Estimated by a model fitted to DFT

ZrO2, Re on interstitial sites in the +4 charge state, monoclinic by surrogate HSE06 => migration enthalpy 2.67 eV
4H-SiC in P63mc, Cl on C's site next to interstitial Co by ML-estimated HSE06 => binding energy of the neutral pair 1.37 eV
InGaZnO4, Sc in interstitial configuration in charge state +3, ordered crystalline by surrogate r2SCAN => migration barrier 1.43 eV
alpha-Al2O3, Ba-on-Al substitution immediately neighbouring La at a site normally held by Al by ML-predicted HSE06 => binding energy (positive if they attract) (Ba_Al(-1) + La_Al(0) → Ba_Al–La_Al(-1)) 0.4 eV
sphalerite ZnSe, 1NN complex of substitutional Al on the Zn site with the Fe interstitial by ML-estimated HSE06 => binding energy of the pair in charge state +3 -0.78 eV
BN in F-43m, B_N-Na_i complex by ML-estimated HSE06 => binding energy (positive if they attract) (Fermi level at mid-gap) 1.41 eV
zinc-blende GaSb, empty Ga lattice site adjacent to substitutional As on the Sb site by ML-predicted HSE06 => charge-conserving binding energy for As_Sb(0) + v_Ga(-1) → As_Sb–v_Ga(-1) 0.19 eV
hexagonal La2O3, C_O-Ti_La complex by estimated HSE06 (remark: shallow levels aren't counted) => -2/-3 level relative to the VBM 4.92 eV
HfO2, Be substituting Hf and migrating via a Hf vacancy in charge state -6, polar orthorhombic by ML-HSE06 => migration barrier 2.06 eV
bixbyite Y2O3, nearest-neighbour pair of an empty O lattice site and Zn on the Y sublattice by ML-HSE06 => binding energy of the pair in charge state +1 1.64 eV
alpha-quartz SiO2, Nb_Si substitutional defect and the V_O defect side by side by surrogate HSE06 => binding energy (positive if they attract) (Nb_Si(+1) + v_O(+2) → Nb_Si–v_O(+3)) -0.73 eV
wurtzite BeO, V_Be defect directly beside Si occupying one Be site by ML-HSE06 (remark: shallow levels aren't counted) => transition level above valence band (-2/-4) 9.25 eV
rhombohedral LaAlO3, interstitial In atoms in charge state +3 by ML-r2SCAN => energy barrier for diffusion (excluding formation) 1.25 eV
InGaAs2 in P-4m2, interstitial Cr, q = +2, ordered zinc-blende by estimated r2SCAN => rate-limiting migration barrier 0.6 eV
silicon, nearest-neighbour pair of interstitial Li and an interstitial Si atom by ML-HSE06 => binding energy in the neutral charge state 1.2 eV
zinc-blende GaAs, Cr atom at an interstitial site in charge state 0 by estimated HSE06 => migration barrier 0.6 eV